K2ZnH4 (Pnma, #62), indium dopant on a zinc site by ML-r2SCAN with HSE06 band edges (remark: further charges may be stable) -> transition level above valence band (0/-1) 3.91 eV
Zr2Pt2GaBi (I-42d, #122), carbon dopant on a bismuth site by ML-r2SCAN with HSE06 band edges (remark: further charges may be stable) -> transition level above valence band (0/-1) 0.26 eV
TiAs2O7 (C2/c, #15), aluminum dopant on a titanium site by ML-HSE06 (remark: further charges may be stable) -> transition level above valence band (0/-1) 0.81 eV
PdAlO2 (R-3m, #166), silicon dopant on an aluminum site by ML-DD-RSH-CAM (remark: further charges may be stable) -> transition level above valence band (0/-1) 2.38 eV
Li(NH3)BH4 (Pnma, #62), sulfur dopant on a nitrogen site by ML-HSE06 (remark: further charges may be stable) -> transition level above valence band (0/-1) 4.89 eV
BaMg2P2 (P-3m1, #164), chromium dopant on a magnesium site by ML-r2SCAN+rVV10 with HSE06 band edges (remark: further charges may be stable) -> transition level above valence band (0/-1) 1.33 eV
SrP2O6 (P-1), interstitial O by ML-r2SCAN with HSE06 band edges (remark: further charges may be stable) -> transition level above valence band (0/-1) 2.70 eV
BaCaGaF7 (P2/c), Ga vacancy by ML-r2SCAN with HSE06 band edges (remark: further charges may be stable) -> transition level above valence band (0/-1) 2.70 eV
Lu4CO4 (P42/mnm, #136), nitrogen dopant on an oxygen site by ML-r2SCAN with HSE06 band edges (remark: further charges may be stable) -> transition level above valence band (0/-1) 0.16 eV
Mg3SbN (P63/mmc, #194), nitrogen interstitial by ML-HSE06 (remark: further charges may be stable) -> transition level above valence band (0/-1) 0.59 eV
Ca2Al2Hf2O9 (Pbcn, #60), nitrogen dopant on an oxygen site by ML-HSE06 (remark: further charges may be stable) -> transition level above valence band (0/-1) 2.49 eV
CsRhP2S7 (C2, #5), cesium-on-rhodium antisite by ML-r2SCAN+rVV10 with HSE06 band edges (remark: further charges may be stable) -> transition level above valence band (0/-1) 1.02 eV
CoSbO2Cl (Cmcm, #63), chlorine-on-oxygen antisite by ML-r2SCAN with HSE06 band edges (remark: further charges may be stable) -> transition level above valence band (0/-1) 2.81 eV
KGaGeS4 (P21, #4), sulfur monovacancy by ML-HSE06 (remark: further charges may be stable) -> transition level above valence band (0/-1) 2.89 eV
CsSbH2Cl8 (P-1, #2), aluminum dopant on an antimony site by ML-HSE06 (remark: further charges may be stable) -> transition level above valence band (0/-1) 1.66 eV
AgCuIn2Te4 (Cm, #8), tellurium monovacancy by ML-HSE06 (remark: further charges may be stable) -> transition level above valence band (0/-1) 0.56 eV